# Learned estimates of DFT results

When the interface between Al3Tc and Al2O3 is calculated with ML-DFT-r2SCAN (remark: a learned potential made the glass), the unrelaxed work of separation is 1.56 J/m².
When triclinic As2CaGe2S12SnTl4(01-1) in P-1 (from the bulk band edges) is calculated with ML-r2SCAN+rVV10, the ionization potential is 5.64 eV.
When trigonal AlBa2F11Mn2 in P32 is calculated with ML-r2SCAN+U and HSE06, the electronic permittivity is 2.24.
We ran ML-PBEsol with spin–orbit coupling on tetragonal BiCZr in P4/mmm and found that its resistivity at 300 K is 16.6 μΩ cm.
We ran ML-r2SCAN+rVV10 on monoclinic Cl8Cs2Hg2Pd(40-1) in C2/m and found that its ionization potential is 6.28 eV.
When NaCa2Ga2N2F in Cmcm is calculated with ML-DFT-r2SCAN, the estimated band gap is 0.00 eV.
We ran ML-r2SCAN on a learned potential's paths on Si_i diffusion in orthorhombic Si2Ti in Cmcm (path: the easiest) and found that its migration barrier is 0.69 eV.
When β-Al0.75In0.5Ga0.75O3/β-Al1.5Ga0.5O3 on β-Ga2O3(010) is calculated with an ML model of a dielectric-dependent hybrid with spin–orbit coupling (remark: this method failed a lab check), the electron barrier from the first layer into the second is 1.52 eV.
When P-3m1 MgO2H2 (0001) grown on P42/nmc HfO2 (001) is calculated with ML-r2SCAN+rVV10 with HSE06 band edges, the valence offset (film less substrate) is 2.30 eV.
We ran ML-DFT-r2SCAN on Sr3Ta4TiNi3GeSb5 in Pmc21 and found that its bulk modulus is 91 GPa.
When Sn(100) on ZrO2(101) (tetragonal zirconia structure) is calculated with ML-r2SCAN+rVV10 with HSE06 band edges, the electron barrier is 1.46 eV.
We ran ML-DFT-r2SCAN on the interface between Cu3Au and ZrO2 (remark: a learned potential made the glass; this method failed a lab check) and found that its effective work function is 4.25 eV.
When ThAuAl in P-62m is calculated with ML-DFT-r2SCAN, the formation energy is -0.73 eV per atom.
When amorphous GeO2-Ta2O5-Y2O3 (molar ratio 78:15.9:6.1) is calculated with ML-DFT-HSE06 (remark: a learned potential made the glass), the estimated gap with tail states is 4.83 eV.
When tetragonal Ca2Ga2N4Sr(120) in P4/m is calculated with ML-DFT-r2SCAN, the ionization potential is 2.80 eV.
We ran ML-DFT-r2SCAN on triclinic Ag2H7MgSc in P-1 and found that its electronic permittivity is 5.98.